Estimated by a model fitted to DFT

## film of Fm$\bar{3}$m gold(110) on Fm$\bar{3}$m cesium tellurium chloride (110)
estimated r²SCAN+rVV10 results
remark: this method failed a lab check: work of separation
interfacial work of separation: 0.4 J/m2

## film of Fddd titanium disilicide (001) on F$\bar{4}$3m gallium arsenide (111)A
estimated r²SCAN+rVV10 results
remark: this method failed a lab check: work of separation
interfacial work of separation: 1.5 J/m2

## scandium(0001) on top of titanium nitride (110)
estimated r²SCAN+rVV10 results
remark: this method has passed no lab check, and failed one on pairs that react
interfacial work of separation: 4 J/m2

## film of Pm$\bar{3}$m CuAu$_3$(111) on Pm$\bar{3}$m ZrRh$_3$(111)
estimated r²SCAN+rVV10 results
interfacial work of separation: 3.7 J/m2

## P6322 Ni3N(0001) on C2/m Ga2O3(100)
estimated r²SCAN+rVV10 results
remark: this method failed a lab check: work of separation
interfacial work of separation: 1.3 J/m2

## film of Pnma TlAgTe(001) on P4$_1$2$_1$2 tellurium dioxide (101)
estimated r²SCAN+rVV10 results
interfacial work of separation: 0.6 J/m2

## Pm-3n W(111) on P213 PdGa(111)
estimated r²SCAN+rVV10 results
interfacial work of separation: 5 J/m2

## film of Fm$\bar{3}$m Co$_2$MnAl(110) on Fd$\bar{3}$m SrPd$_2$(111)
estimated r²SCAN+rVV10 results
interfacial work of separation: 2.3 J/m2

## film of P4/mmm platinum manganese (001) on Fm$\bar{3}$m platinum(100)
estimated r²SCAN+rVV10 results
interfacial work of separation: 6 J/m2

## film of P2$_1$ ditellurium pentoxide (001) on P2$_1$2$_1$2$_1$ barium metasilicate (001)
estimated r²SCAN+rVV10 results
interfacial work of separation: 0.9 J/m2

## film of I4/mcm pentaniobium trisilicide (110) on P$\bar{3}$m1 BaMg$_2$Bi$_2$(0001)
estimated r²SCAN+rVV10 results
remark: this method failed a lab check: work of separation
interfacial work of separation: 1.9 J/m2

## Pnma NdGaO3(100) on Pbca HfO2(010)
estimated r²SCAN+rVV10 results
interfacial work of separation: 2.6 J/m2